| formula | functional | remark | unrelaxed work of separation [J/m²] |
|---|---|---|---|
| crystalline Mg3ZrC4 gate electrode on a-ZrO2 | ML-r²SCAN | a learned potential made the glass | 3.01 |
| AgTa on amorphous Al2O3 with 2 O/nm² between them | ML-r²SCAN | a learned potential made the glass | 1.65 |
| W3Mo gate electrode on a-ZrO2, with 2 interfacial O atoms per nm² | ML-r²SCAN | a learned potential made the glass | 3.27 |
| SnZr on amorphous Al2O3 | ML-r²SCAN | a learned potential made the glass | 1.02 |